{"formula": "P4/nmm LaOBr(001) on Im-3m V(110)", "xc": "ML-r2SCAN+rVV10", "remark": "this method failed a lab check", "ideal work of separation [J m⁻²]": 1.02}
{"formula": "hexagonal YB2(11-20) on top of TiO2(110) (P4_2/mnm)", "xc": "ML-r2SCAN+rVV10", "remark": "this method failed a lab check", "ideal work of separation [J m⁻²]": 1.99}
{"formula": "rhombohedral Sr2NBr(0001) on top of SiO2(110) (I-42d)", "xc": "ML-r2SCAN+rVV10", "remark": "this method failed a lab check", "ideal work of separation [J m⁻²]": 1.05}
{"formula": "cubic CoSi2(110) on top of monoclinic NbSb2(001)", "xc": "ML-r2SCAN+rVV10", "remark": "this method failed a lab check", "ideal work of separation [J m⁻²]": 2.95}